BaSnS2F (space group P4/nmm) by ML-r2SCAN+rVV10 → ε″ (interband, 1.5 eV) 1.07
Al2 Ca2 Rh5 Sn1 (space group P4/mbm) by ML-r2SCAN → ε″ (interband, 1.5 eV) 21.3
Cd3 Ir2 Sr2 (space group C2/m) by ML-r2SCAN → ε″ (interband, 1.5 eV) 18.4
Ag4 In2 La3 (space group C2/m) by ML-r2SCAN → ε″ (interband, 1.5 eV) 21.3